Machine-learning estimates, not calculations

beryllium (0001)/Ba3Nb2O8 (0001) interface by ML-predicted r²SCAN+rVV10 (remark: this method failed a lab check: work of separation) => W_sep 0.44 J m⁻²
hafnium tritelluride (001)/BaHfN2 (001) interface by ML-predicted r²SCAN+rVV10 (remark: this method failed a lab check: work of separation) => W_sep 0.81 J m⁻²
P-4m2 AlInAs2(112) [zincblende (110)] on F-43m TiCoSb(110) by ML-predicted r²SCAN+rVV10 => W_sep 2.27 J m⁻²
CaMg2Sb2 (0001)/potassium hydride (100) interface by ML-predicted r²SCAN+rVV10 => W_sep 0.64 J m⁻²
lead selenide (100)/CaO2H2 (0001) interface by ML-predicted r²SCAN+rVV10 => W_sep 0.3 J m⁻²
lithium chloride (100)/neodymium scandate (101) interface by ML-predicted r²SCAN+rVV10 => W_sep 0.87 J m⁻²
LaMg2 (111)/lanthanum oxysulfide (0001) interface by ML-predicted r²SCAN+rVV10 (remark: this method failed a lab check: work of separation) => W_sep 0.92 J m⁻²
scandium monosulfide (100)/tetragonal molybdenum dioxide (001) interface by ML-predicted r²SCAN+rVV10 => W_sep 1.78 J m⁻²